Neural-network predictions for real and hypothetical materials (not first-principles results).

[ML-r2SCAN+rVV10] Cs4H2ClF (space group P2/m, #10): hole mass = 6.1 m_e
[ML-DFT (r2SCAN)] Tm2Au2In (space group P4/mbm): bulk modulus = 95 GPa